According to ML-DFT (r2SCAN), the (001) surface plane of Sc<sub>2</sub>Sn<sub>2</sub>O<sub>7</sub> [Pmmn, orthorhombic] has an ionization potential (IP) of 7.10 eV.
According to ML-r2SCAN+rVV10, the (001) surface plane of C<sub>15</sub>H<sub>8</sub>FNO<sub>2</sub> [I-4, tetragonal] has an ionization potential (IP) of 5.78 eV.
According to ML-DFT (r2SCAN), the (010) surface plane of Na<sub>2</sub>Li<sub>2</sub>AgF<sub>5</sub> [Immm, orthorhombic] has an ionization potential (IP) of 5.17 eV.
At the ML-r2SCAN+rVV10 level, the (10-14) surface plane of CsLaSe<sub>2</sub> [R-3m, rhombohedral] shows an ionization potential (IP) of 4.58 eV.
According to ML-DFT (r2SCAN), the (001) surface of YBiCoS5 [P1] has an ionization potential (IP) of 5.21 eV.
According to ML-DFT (r2SCAN), the (22-1) surface plane of Y<sub>3</sub>In<sub>2</sub>Al<sub>3</sub>O<sub>12</sub> [P1, triclinic] has an ionization potential (IP) of 6.13 eV.
According to ML-r2SCAN+rVV10, the (010) surface plane of K<sub>2</sub>Ba<sub>3</sub>ZnCdAs<sub>4</sub> [Pmc2<sub>1</sub>, orthorhombic] has an ionization potential (IP) of 2.00 eV.
According to ML-DFT (r2SCAN), the (010) surface of Ag2CdSnS4 [Pc] has an ionization potential (IP) of 6.01 eV.
At the ML-DFT (r2SCAN) level, the (010) surface of Sr2GeTiO6 [Pc] shows an ionization potential (IP) of 6.50 eV.
At the ML-DFT (r2SCAN) level, the (010) surface plane of Cs<sub>3</sub>Ag<sub>2</sub>O<sub>4</sub> [Cmcm, orthorhombic] shows an ionization potential (IP) of 2.91 eV.
At the ML-DFT (r2SCAN) level, the (130) surface plane of SmInS<sub>3</sub> [Pmc2<sub>1</sub>, orthorhombic] (remark: 4f levels left out) shows an ionization potential (IP) of 5.96 eV.
According to ML-DFT (r2SCAN), the (001) surface plane of Ca<sub>2</sub>NaI<sub>5</sub> [C2/m, monoclinic] has an ionization potential (IP) of 7.00 eV.